Predictions of a model fitted to DFT for possibly hypothetical materials (not simulated directly)

Calculations on VZn$_{7}$Ni$_{3}$Ru [P$\bar{6}$m2] with ML-r²SCAN yield an estimated band gap of 0.0 eV.
Calculations on ZnSnO$_{2}$ [R3m] with ML-r²SCAN yield an estimated band gap of 1.8 eV.
Calculations on Ti$_{2}$NbZn$_{3}$ [Cmmm] with ML-r²SCAN yield an estimated band gap of 0.0 eV.
With ML-r2SCAN+U, we obtain for Li$_{8}$Mn$_{3}$Si$_{4}$O$_{15}$ [Cm] an estimated band gap of 3.2 eV.
Calculations on CaLa5 [P-3m1] with ML-r²SCAN yield an estimated band gap of 0.0 eV.
With ML-r2SCAN+rVV10, we obtain for ordered Mg$_{0.5}$Zn$_{0.5}$Te [Pmc2$_{1}$] an estimated band gap of 2.2 eV.
With ML-r²SCAN, we obtain for Au4Ag3In [R-3m] an estimated band gap of 0.0 eV.
With ML-r²SCAN, we obtain for LiHgPb2 [P4mm] an estimated band gap of 0.0 eV.
Calculations on La$_{2}$YMgO [P4/mmm] with ML-r2SCAN+rVV10 yield an estimated band gap of 0.0 eV.
Calculations on Fr2BeGeSe4 [C2/c] with ML-r2SCAN+rVV10 yield an estimated band gap of 1.8 eV.
Calculations on ZrCoPo [F-43m] with ML-r²SCAN yield an estimated band gap of 0.0 eV.
With ML-r2SCAN+rVV10, we obtain for NdSBr [R$\bar{3}$m] (remark: 4f levels left out) an estimated band gap of 3.1 eV.